{"formula": "Zn₃As₂S₈", "sg": "P4̄n2", "xc": "ML-r²SCAN", "e⁻ polaron eff. mass [m_e]": 0.95}
{"formula": "SrGd₂₁Al₇SeO₄₆", "sg": "P1̄", "xc": "ML-r²SCAN", "e⁻ polaron eff. mass [m_e]": 4.8}
{"formula": "Ru₂Sn₃", "sg": "Pbcn", "xc": "ML-r²SCAN", "e⁻ polaron eff. mass [m_e]": 1.28}
{"formula": "Be₂SnGeAs₄", "sg": "I4̄", "xc": "ML-r²SCAN", "e⁻ polaron eff. mass [m_e]": 0.329}